| compound | theory | remark | electron barrier height [eV] |
|---|---|---|---|
| iridium oxide (110)/1L bismuth oxyiodide junction | ML-r²SCAN+rVV10 with HSE06 band edges | this method failed a lab check | 0.02 |
| zirconium nitride (100)/1L zirconium trisulfide junction | ML-r²SCAN+rVV10 with HSE06 band edges | this method failed a lab check | 0.19 |
| titanium(10-11)/1L arsenene junction | ML-r²SCAN+rVV10 with HSE06 band edges | this method failed a lab check | 1.26 |
| monolayer PtS2 on TaS2 | ML-r²SCAN+rVV10 with HSE06 band edges | this method failed a lab check | 1.71 |
| dicalcium nitride/1L antimony telluride junction | ML-r²SCAN+rVV10 with HSE06 band edges | this method failed a lab check | -0.28 |
| monolayer MoSSe (Se side down) on Pb(110) | ML-r²SCAN+rVV10 with HSE06 band edges | this method failed a lab check | 0.55 |
| monolayer HfSe2 on Pd(110) | ML-r²SCAN+rVV10 with HSE06 band edges | this method failed a lab check | 0.40 |
| monolayer GaS on Ag(111) | ML-r²SCAN+rVV10 with HSE06 band edges | this method failed a lab check | 0.46 |
| monolayer phosphorene on Sb(0001) | ML-r²SCAN+rVV10 with HSE06 band edges | this method failed a lab check | 0.54 |
| monolayer h-BN on Ag(111) | ML-r²SCAN+rVV10 with HSE06 band edges | this method failed a lab check | 2.67 |
| monolayer ZrSe2 on VSe2 | ML-r²SCAN+rVV10 with HSE06 band edges | this method failed a lab check | 0.36 |
| bismuth(01-12)/1L gallium(II) sulfide junction | ML-r²SCAN+rVV10 with HSE06 band edges | this method failed a lab check | 0.62 |